* amorphous Pb53Y38Zr9 oxide: ML-r²SCAN (remark: a learned potential made the glass) low-frequency dielectric constant 19.9
* amorphous Si89Al7Fe4 oxynitride with 46% N: ML-r²SCAN (remark: a learned potential made the glass) low-frequency dielectric constant 6.50
* amorphous Ge47Sn35P18 oxide: ML-r²SCAN (remark: a learned potential made the glass) low-frequency dielectric constant 8.4
* amorphous 56.2In$_{2}$O$_{3}$-25ZnO-18.8SiO$_{2}$ (mol%): ML-r²SCAN (remark: a learned potential made the glass) low-frequency dielectric constant 14.4
* amorphous 93SiO$_{2}$-7Na$_{2}$O (mol%): ML-r²SCAN (remark: a learned potential made the glass) low-frequency dielectric constant 4.52
* amorphous La41Au41Zr18 oxide: ML-r²SCAN (remark: a learned potential made the glass) low-frequency dielectric constant 20.4
* a-B$_{0.64}$Ti$_{0.36}$O$_{1.44}$N$_{0.16}$: ML-r²SCAN (remark: a learned potential made the glass) low-frequency dielectric constant 10.0
* a-Ge$_{23}$As$_{25}$Si$_{6}$Te$_{46}$: ML-r²SCAN (remark: a learned potential made the glass) low-frequency dielectric constant 19.8